Estimated by a model fitted to DFT

* TiPtGe(100) grown on BaZrO₃(100): estimated r²SCAN+rVV10 work of separation W_sep 1.47 J/m²
* Mg₂GeO₄(110) grown on AlAs(110): estimated r²SCAN+rVV10 work of separation W_sep 2.27 J/m²
* Zr₂InN(10-10) grown on ε-GaSe(0001): estimated r²SCAN+rVV10 (remark: this method failed a lab check: work of separation) work of separation W_sep 0.62 J/m²
* LuPd(110) grown on tetragonal MoO₂(100): estimated r²SCAN+rVV10 work of separation W_sep 2.56 J/m²
* I-42d CdSnAs2(100) on F-43m CdS(110): estimated r²SCAN+rVV10 work of separation W_sep 0.48 J/m²
* KAuO₂(011) grown on RbDyO₂(10-14): estimated r²SCAN+rVV10 work of separation W_sep 0.79 J/m²
* Cs(110) grown on CuRhO₂(01-12): estimated r²SCAN+rVV10 (remark: this method failed a lab check: work of separation) work of separation W_sep 0.94 J/m²
* BaAg₂(011) grown on BaNb₇O₉(001): estimated r²SCAN+rVV10 work of separation W_sep 1.09 J/m²
* BaMoO₃(100) grown on cubic CdS(100): estimated r²SCAN+rVV10 (remark: this method failed a lab check: work of separation) work of separation W_sep 1.5 J/m²
* Fm-3m TiN(100) on P4/mmm MnPt(001): estimated r²SCAN+rVV10 work of separation W_sep 2.33 J/m²
* Pbam Bi2Al4O9(010) on F-43m AlAs(110): estimated r²SCAN+rVV10 work of separation W_sep 0.81 J/m²
* Pt(100) grown on NiMnSb(100): estimated r²SCAN+rVV10 work of separation W_sep 4.41 J/m²
* Na(111) grown on Pb(111): estimated r²SCAN+rVV10 work of separation W_sep 0.74 J/m²
* YIr₂(100) grown on RbF(100): estimated r²SCAN+rVV10 (remark: this method failed a lab check: work of separation) work of separation W_sep 0.82 J/m²
* Pt₂Ge₃(100) grown on LaS(100): estimated r²SCAN+rVV10 work of separation W_sep 1.95 J/m²
* SrHg(110) grown on TaN(10-10) (P-6m2): estimated r²SCAN+rVV10 work of separation W_sep 1.7 J/m²